Learned estimates of DFT results for real and hypothetical materials (not calculations)

According to ML-r2SCAN + spin-orbit coupling, YBO3 [P21/c] has a r2SCAN-calculated gap including spin-orbit effects of 5.85 eV.
At the ML-r2SCAN + spin-orbit coupling level, KH3 [Cmcm] shows a r2SCAN-calculated gap including spin-orbit effects of 3.78 eV.